the GaAs/Zn<sub>0.125</sub>Mg<sub>0.875</sub>S<sub>0.875</sub>Se<sub>0.125</sub> heterojunction grown on GaAs(001) was studied in ML-HSE06+SOC (remark: this method failed a lab check), where its valence band offset ΔE<sub>v</sub> (positive if lower in Zn<sub>0.125</sub>Mg<sub>0.875</sub>S<sub>0.875</sub>Se<sub>0.125</sub>) equals 2.25 eV.
Within ML-HSE06+SOC, AlAs0.5Sb0.5/GaAs0.0625Sb0.9375 on InAs0.75Sb0.25(001) (remark: this method failed a lab check) is found to have a valence band offset ΔE<sub>v</sub> (positive if lower in GaAs<sub>0.0625</sub>Sb<sub>0.9375</sub>) of -0.57 eV.
Within ML-HSE06+SOC, In0.5Ga0.5As/AlAs0.75Sb0.25 on In0.125Ga0.875Sb(110) (remark: this method failed a lab check) is found to have a valence band offset ΔE<sub>v</sub> (positive if lower in AlAs<sub>0.75</sub>Sb<sub>0.25</sub>) of 0.16 eV.
Within ML-HSE06+SOC, the Al<sub>0.6875</sub>In<sub>0.3125</sub>As/Ga<sub>0.75</sub>Al<sub>0.25</sub>Sb heterojunction grown on GaAs(001) (remark: this method failed a lab check) is found to have a valence band offset ΔE<sub>v</sub> (positive if lower in Al<sub>0.25</sub>Ga<sub>0.75</sub>Sb) of -1.30 eV.
Within ML-HSE06+SOC, the Ge<sub>0.875</sub>Si<sub>0.125</sub>/Ge<sub>0.125</sub>Si<sub>0.875</sub> heterojunction grown on Si<sub>0.8125</sub>Ge<sub>0.1875</sub>(001) (remark: this method failed a lab check) is found to have a valence band offset ΔE<sub>v</sub> (positive if lower in Si<sub>0.875</sub>Ge<sub>0.125</sub>) of 0.76 eV.
In0.1875Ga0.8125N/In0.125Al0.375Ga0.5N on AlN(0001) was studied in ML-HSE06+SOC (remark: this method failed a lab check), where its valence band offset ΔE<sub>v</sub> (positive if lower in In<sub>0.125</sub>Al<sub>0.375</sub>Ga<sub>0.5</sub>N) equals 0.36 eV.
the Cd<sub>0.5</sub>Zn<sub>0.5</sub>Se/GaSb<sub>0.5625</sub>As<sub>0.4375</sub> heterojunction grown on InP(001) was studied in ML-HSE06+SOC (remark: this method failed a lab check), where its valence band offset ΔE<sub>v</sub> (positive if lower in GaAs<sub>0.4375</sub>Sb<sub>0.5625</sub>) equals -1.31 eV.
In0.125Al0.875P/Si on GaAs(001) was studied in ML-HSE06+SOC (remark: this method failed a lab check), where its valence band offset ΔE<sub>v</sub> (positive if lower in Si) equals -0.69 eV.
Within ML-HSE06+SOC, the GaSb<sub>0.5</sub>As<sub>0.5</sub>/Al<sub>0.0625</sub>In<sub>0.9375</sub>As heterojunction grown on InP(001) (remark: this method failed a lab check) is found to have a valence band offset ΔE<sub>v</sub> (positive if lower in In<sub>0.9375</sub>Al<sub>0.0625</sub>As) of 0.28 eV.
Within ML-HSE06+SOC, the Al<sub>0.125</sub>Ga<sub>0.875</sub>As<sub>0.375</sub>Sb<sub>0.625</sub>/In<sub>0.1875</sub>Al<sub>0.5625</sub>Ga<sub>0.25</sub>As<sub>0.375</sub>Sb<sub>0.625</sub> heterojunction grown on InP(001) (remark: this method failed a lab check) is found to have a valence band offset ΔE<sub>v</sub> (positive if lower in In<sub>0.1875</sub>Al<sub>0.5625</sub>Ga<sub>0.25</sub>As<sub>0.375</sub>Sb<sub>0.625</sub>) of 0.12 eV.
Within ML-HSE06+SOC, the Ga<sub>0.5</sub>In<sub>0.5</sub>As/In<sub>0.375</sub>Al<sub>0.625</sub>As<sub>0.75</sub>P<sub>0.25</sub> heterojunction grown on Al<sub>0.9375</sub>Ga<sub>0.0625</sub>As(110) (remark: this method failed a lab check) is found to have a valence band offset ΔE<sub>v</sub> (positive if lower in In<sub>0.375</sub>Al<sub>0.625</sub>As<sub>0.75</sub>P<sub>0.25</sub>) of 0.51 eV.
the Zn<sub>0.5</sub>Hg<sub>0.5</sub>Se/In<sub>0.3125</sub>Al<sub>0.1875</sub>Ga<sub>0.5</sub>As heterojunction grown on ZnSe<sub>0.75</sub>Te<sub>0.25</sub>(110) was studied in ML-HSE06+SOC (remark: this method failed a lab check), where its valence band offset ΔE<sub>v</sub> (positive if lower in In<sub>0.3125</sub>Al<sub>0.1875</sub>Ga<sub>0.5</sub>As) equals -0.33 eV.
the Ga<sub>0.6875</sub>Al<sub>0.3125</sub>As/Ga<sub>0.125</sub>Al<sub>0.875</sub>As heterojunction grown on InP(001) was studied in ML-HSE06+SOC (remark: this method failed a lab check), where its valence band offset ΔE<sub>v</sub> (positive if lower in Al<sub>0.875</sub>Ga<sub>0.125</sub>As) equals 0.33 eV.
GaAs0.125P0.875/GaAs0.375P0.625 on AlAs0.36P0.64(001) was studied in ML-HSE06+SOC (remark: this method failed a lab check), where its valence band offset ΔE<sub>v</sub> (positive if lower in GaAs<sub>0.375</sub>P<sub>0.625</sub>) equals -0.09 eV.
Within ML-HSE06+SOC, the Zn<sub>0.0625</sub>Mg<sub>0.9375</sub>S<sub>0.75</sub>Se<sub>0.25</sub>/Ga<sub>0.5625</sub>In<sub>0.4375</sub>P heterojunction grown on In<sub>0.018</sub>Ga<sub>0.982</sub>As(110) (remark: this method failed a lab check) is found to have a valence band offset ΔE<sub>v</sub> (positive if lower in In<sub>0.4375</sub>Ga<sub>0.5625</sub>P) of -1.76 eV.
Within ML-HSE06+SOC, the Si<sub>0.75</sub>Ge<sub>0.21875</sub>Sn<sub>0.03125</sub>/Si<sub>0.6875</sub>Ge<sub>0.28125</sub>Sn<sub>0.03125</sub> heterojunction grown on Ge(110) (remark: this method failed a lab check) is found to have a valence band offset ΔE<sub>v</sub> (positive if lower in Si<sub>0.6875</sub>Ge<sub>0.28125</sub>Sn<sub>0.03125</sub>) of -0.03 eV.
Within ML-HSE06+SOC, InAs0.0625P0.9375/Zn0.3125Cd0.6875S on Zn0.875Cd0.125Se(001) (remark: this method failed a lab check) is found to have a valence band offset ΔE<sub>v</sub> (positive if lower in Zn<sub>0.3125</sub>Cd<sub>0.6875</sub>S) of 1.13 eV.
the GaP<sub>0.125</sub>As<sub>0.875</sub>/In<sub>0.375</sub>Al<sub>0.25</sub>Ga<sub>0.375</sub>As<sub>0.5625</sub>P<sub>0.4375</sub> heterojunction grown on GaAs(110) was studied in ML-HSE06+SOC (remark: this method failed a lab check), where its valence band offset ΔE<sub>v</sub> (positive if lower in In<sub>0.375</sub>Al<sub>0.25</sub>Ga<sub>0.375</sub>As<sub>0.5625</sub>P<sub>0.4375</sub>) equals 0.18 eV.
Within ML-HSE06+SOC, the Ga<sub>0.3125</sub>Al<sub>0.6875</sub>Sb/AlAs heterojunction grown on ZnTe(001) (remark: this method failed a lab check) is found to have a valence band offset ΔE<sub>v</sub> (positive if lower in AlAs) of 0.69 eV.
Within ML-HSE06+SOC, the GaSb<sub>0.9375</sub>As<sub>0.0625</sub>/Ga<sub>0.0625</sub>Al<sub>0.9375</sub>As heterojunction grown on InAs(001) (remark: this method failed a lab check) is found to have a valence band offset ΔE<sub>v</sub> (positive if lower in Al<sub>0.9375</sub>Ga<sub>0.0625</sub>As) of 0.80 eV.
the In<sub>0.1875</sub>Al<sub>0.1875</sub>Ga<sub>0.625</sub>N/Ga<sub>0.6875</sub>Al<sub>0.3125</sub>N heterojunction grown on ZnO(0001) was studied in ML-HSE06+SOC (remark: this method failed a lab check), where its valence band offset ΔE<sub>v</sub> (positive if lower in Al<sub>0.3125</sub>Ga<sub>0.6875</sub>N) equals 0.15 eV.
the In<sub>0.75</sub>Ga<sub>0.25</sub>As<sub>0.8125</sub>Sb<sub>0.1875</sub>/AlAs heterojunction grown on In<sub>0.25</sub>Al<sub>0.75</sub>Sb(001) was studied in ML-HSE06+SOC (remark: this method failed a lab check), where its valence band offset ΔE<sub>v</sub> (positive if lower in AlAs) equals 0.33 eV.
the Si<sub>0.75</sub>Ge<sub>0.125</sub>Sn<sub>0.125</sub>/Ga<sub>0.75</sub>In<sub>0.25</sub>P heterojunction grown on Ge(110) was studied in ML-HSE06+SOC (remark: this method failed a lab check), where its valence band offset ΔE<sub>v</sub> (positive if lower in In<sub>0.25</sub>Ga<sub>0.75</sub>P) equals 0.57 eV.
Within ML-HSE06+SOC, the AlP<sub>0.6875</sub>As<sub>0.3125</sub>/In<sub>0.3125</sub>Al<sub>0.6875</sub>As<sub>0.8125</sub>P<sub>0.1875</sub> heterojunction grown on GaAs(001) (remark: this method failed a lab check) is found to have a valence band offset ΔE<sub>v</sub> (positive if lower in In<sub>0.3125</sub>Al<sub>0.6875</sub>As<sub>0.8125</sub>P<sub>0.1875</sub>) of -0.44 eV.
Within ML-HSE06+SOC, the Ge<sub>0.59375</sub>Si<sub>0.40625</sub>/Ge heterojunction grown on Ge(110) (remark: this method failed a lab check) is found to have a valence band offset ΔE<sub>v</sub> (positive if lower in Ge) of -0.26 eV.
the In<sub>0.1875</sub>Al<sub>0.8125</sub>P<sub>0.8125</sub>Sb<sub>0.1875</sub>/Ga<sub>0.625</sub>Al<sub>0.375</sub>As heterojunction grown on GaAs(001) was studied in ML-HSE06+SOC (remark: this method failed a lab check), where its valence band offset ΔE<sub>v</sub> (positive if lower in Al<sub>0.375</sub>Ga<sub>0.625</sub>As) equals -0.19 eV.
In0.4375Ga0.5625As0.375Sb0.625/Cd0.6875Mg0.3125Se0.8125Te0.1875 on GaSb(110) was studied in ML-HSE06+SOC (remark: this method failed a lab check), where its valence band offset ΔE<sub>v</sub> (positive if lower in Cd<sub>0.6875</sub>Mg<sub>0.3125</sub>Se<sub>0.8125</sub>Te<sub>0.1875</sub>) equals 1.32 eV.
InAs0.9375P0.0625/InAs0.3125P0.6875 on InP(001) was studied in ML-HSE06+SOC (remark: this method failed a lab check), where its valence band offset ΔE<sub>v</sub> (positive if lower in InAs<sub>0.3125</sub>P<sub>0.6875</sub>) equals 0.36 eV.
Al0.9375Ga0.0625P/Si0.96875Sn0.03125 on Si0.09375Ge0.90625(001) was studied in ML-HSE06+SOC (remark: this method failed a lab check), where its valence band offset ΔE<sub>v</sub> (positive if lower in Si<sub>0.96875</sub>Sn<sub>0.03125</sub>) equals -0.75 eV.
the CdTe<sub>0.0625</sub>Se<sub>0.9375</sub>/In<sub>0.5</sub>Al<sub>0.5</sub>As<sub>0.8125</sub>Sb<sub>0.1875</sub> heterojunction grown on ZnTe(001) was studied in ML-HSE06+SOC (remark: this method failed a lab check), where its valence band offset ΔE<sub>v</sub> (positive if lower in In<sub>0.5</sub>Al<sub>0.5</sub>As<sub>0.8125</sub>Sb<sub>0.1875</sub>) equals -0.71 eV.
Within ML-HSE06+SOC, the GaSb/Ga<sub>0.5625</sub>Al<sub>0.4375</sub>As heterojunction grown on GaAs(001) (remark: this method failed a lab check) is found to have a valence band offset ΔE<sub>v</sub> (positive if lower in Al<sub>0.4375</sub>Ga<sub>0.5625</sub>As) of 1.42 eV.
Within ML-HSE06+SOC, In0.5Ga0.5As0.5625Sb0.4375/InAs on Al0.5Ga0.5As(110) (remark: this method failed a lab check) is found to have a valence band offset ΔE<sub>v</sub> (positive if lower in InAs) of 0.40 eV.